Surrogate-model predictions

| crystal | symmetry | case | theory | migration barrier [eV] |
|---|---|---|---|---|
| tin monoxide | P4/nmm, #129 | nitrogen hopping between interstitial positions, tetragonal, q = 0 | ML-predicted r²SCAN | 1.3 |